These calculated values have been blurred a little, so none is exact.

Result for a film of Fm-3m La (110) on Cmc2_1 BaMgF4 (010) (remark: this method failed a lab check: a barrier's change between two metals on one substrate), approximate r2SCAN+rVV10 with HSE06 band edges level, Schottky barrier height for electrons: 1.7 eV.
Note that the approximate r²SCAN energy of segregation to the interface from within Si0.5Ge0.5 for an interstitial lithium impurity at the film-substrate interface of Si0.5Ge0.5 on Si(111) (1.95×10¹⁴ atoms/cm²) (remark: the alloy is an ordered stand-in) is about 0.04 eV.
The approximate r2SCAN+rVV10 with HSE06 band edges valence band offset E_v(PdSe2) − E_v(PtTe2) for the PtTe2/PdSe2 vdW heterojunction (remark: this method failed a lab check: barrier for holes) is -1.22 eV.
Entry for Fm-3m PbSe(100) on P43212 Y2Ge2O7(001): approximate r2SCAN+rVV10 with HSE06 band edges conduction band offset E_c(PbSe) − E_c(Y2Ge2O7) = about -2.0 eV.
Here the solute-vacancy binding energy (positive = attractive) for vacancy-mediated vanadium diffusion on the Ag sublattice in silver is given by approximate r²SCAN as about 0.04 eV.
Note on the InP–In0.625Al0.375As0.625P0.375 heterointerface, coherently strained to (110)-oriented InP: valence band offset E_v(InP) − E_v(In0.625Al0.375As0.625P0.375) with approximate HSE06+SOC is 0.10 eV.
For the association energy (neutral defects, positive = bound) of substitutional Bi paired with substitutional Bi in silicon, approximate HSE06 yields 0.30 eV.
The short answer is that the approximate r2SCAN+rVV10 with HSE06 band edges Schottky barrier height for holes for a film of Fm-3m HfN (100) on F-43m ZnSe (110) (remark: this method failed a lab check: a barrier's change between two metals on one substrate) is about 1.88 eV.
For the segregation energy per point defect of the Co Σ3(111) GB with N substituting for Co at the tight site in a 4× supercell, approximate r2SCAN (Ansatz, mesh ang: 32) yields about 0.7 eV.
Within the approximate HSE06 approximation, the association energy (Fermi level at the conduction band minimum, positive = bound) for the H interstitial paired with a N dopant on an O site in sapphire (aluminum oxide) takes the value -0.81 eV.
For F-43m GaN (110) covered by P4/nmm BaHI (001), approximate r2SCAN+rVV10 with HSE06 band edges gives the valence band offset E_v(BaHI) − E_v(GaN) as 0.0 eV.
Based on approximate r2SCAN+rVV10 with HSE06 band edges, the conduction band offset E_c(LaOCl) − E_c(WSe2) for the LaOCl/WSe2 vdW heterojunction is estimated at 1.29 eV.
The approximate HSE06 functional places the association energy (neutral defects, positive = bound) for interstitial O paired with a S dopant on an O site in alpha-quartz silica at about 2.7 eV.
In approximate r²SCAN, the association energy (In_Zn⁺ + V_Zn⁰ -> (In_Zn-V_Zn)⁺, positive = bound) associated with In on Zn's site next to a vacancy of Zn in wurtzite ZnO (P63mc) is 0.3 eV.
